Estimates, from a fitted model

# ML-estimated energy gap [eV]; ML-estimated electronic dielectric constant; ML-estimated Debye temperature θ_D [K]; ML-estimated highest Γ-point phonon frequency [cm⁻¹]; ML-estimated rigidity [GPa]
CsSrAsO₄, 5.32 2.91 294 870 26
barium erbium niobate, 3.79 4.45 439 801 80
La₃BeB₃Se₁₀, 2.17 6.5 230 868 21
Sr3La3Cu6O14, 1.63 6.0 417 592 68
BaZrS₀.₉₁Se₂.₀₉, 1.38 8.4 237 342 30
Y₀.₂Sc₀.₈O₁.₄H₀.₂, 5.02 4.29 599 1013 78
Al₀.₂Mn₀.₈N, 1.13 10.6 551 712 76
Zn₄SSe₂Te, 2.45 6.2 270 303 29
CsTl₀.₈₄Cl₂.₉₅Br₀.₀₅, 2.48 3.50 131 291 7.1
Co₂CdReO₆, 1.09 7.4 381 725 52
Co₄C₃O₉, 3.76 3.52 525 1486 56
Tl₀.₅₄In₀.₈Sn₀.₄₆Se₂, 1.33 9.8 165 202 15
Sc0.72Ga0.28N, 2.19 7.5 694 669 120
PGa₀.₃₇In₀.₅₃Al₀.₁, 2.01 8.9 357 414 41
KCsBi8Se13, 0.53 14.2 153 183 15
Dy(InO₂)₃, 3.25 3.96 408 643 64
Na₀.₇₅Li₀.₂₅MgAs, 1.28 6.9 352 328 27
Ga₁.₆Sb₀.₄Te₀.₀₆, 0.77 20.5 219 201 25
K₀.₉₅Na₀.₀₅YTe₂O₆, 3.80 3.50 266 779 21
Ba₂WS₅ [Pnma], 2.26 5.9 225 475 21
Hg₂H₄As₂O₉, 3.55 3.28 232 2269 17
CsNbSn₂O₇, 3.77 3.76 389 912 54
Cd₀.₂Ga₀.₈Sb₀.₇₃Te₀.₂₇, 0.78 13.0 234 227 27
Na0.05K0.95F, 10.36 1.84 329 231 16
ZnIn₂Te₀.₆₆Se₃.₃₄, 1.72 6.9 202 222 19
Rb₂Sn(SbSe₃)₂, 1.35 7.4 157 239 11
ZnMo0.39S0.61O4, 3.84 3.09 367 1224 27
Ba₃Fe₂O₅F₂ [I4/mmm], 2.36 4.05 340 626 43
Na₂HIrC₆N₆, 5.59 2.58 228 2794 9
Cs₂MgGe₃S₈, 3.16 4.12 206 480 11
RbSnVTe₅, 0.45 9.5 127 275 8
K₃Ta₂PO₁₁, 4.12 2.98 342 1113 31